Machine-learning estimates, not calculations

formula	functional	remark	separation work [J/m^2]
AuSn (10-10) (P63/mmc) covered by Be (0001) (P63/mmc)	ML-predicted r2SCAN+rVV10	-	1.36
ScAl3 (110) (Pm-3m) covered by FeNi3 (100) (Pm-3m)	ML-predicted r2SCAN+rVV10	-	3.59
BaZnOS (010) (Cmcm) covered by SrSn (001) (Cmcm)	ML-predicted r2SCAN+rVV10	this method failed a lab check: work of separation	0.75
TmIn3 (100) (Pm-3m) covered by Hf2Si (001) (I4/mcm)	ML-predicted r2SCAN+rVV10	-	3.15
NbAs2 (20-1) (C2/m) covered by MoP (0001) (P-6m2)	ML-predicted r2SCAN+rVV10	-	4.13
Ta2N (0001) (P-31m) covered by NbIr3 (111) (Pm-3m)	ML-predicted r2SCAN+rVV10	-	6.08
HfN (100) (Fm-3m) covered by Nb2B3 (010) (Cmcm)	ML-predicted r2SCAN+rVV10	-	5.18
LaCd (111) (Pm-3m) covered by LaZn5 (0001) (P6/mmm)	ML-predicted r2SCAN+rVV10	-	2.73